ML estimates for real and hypothetical materials:

## Ga7Si9S8 in R3m
ML-LDA results
predicted band gap: 0.00 eV

## calcium beryllium tin phosphide (CaBeSn2P4) in I-4, No. 82
ML-r2SCAN results
predicted band gap: 1.27 eV

## ordered Sr0.5Ca1.5Pd in Cmcm, No. 63
ML-r2SCAN+rVV10 results
predicted band gap: 0.00 eV

## Nb-V-Ru compound NbV3Ru6 in P21/m, No. 11
ML-r2SCAN results
predicted band gap: 0.00 eV